ML-r²SCAN gives Sn3Pb2W5O20 (P42/nmc) a bulk modulus B of 130 GPa.
ML-r2SCAN+rVV10 gives Ag2HgGeSe3S (Cm) a bulk modulus B of 49.8 GPa.